ML estimates for known or invented materials (not simulated directly)

With ML-DFT (r2SCAN), we obtain for CaGeP3 (Pnma) a Debye velocity of 3.59 km/s.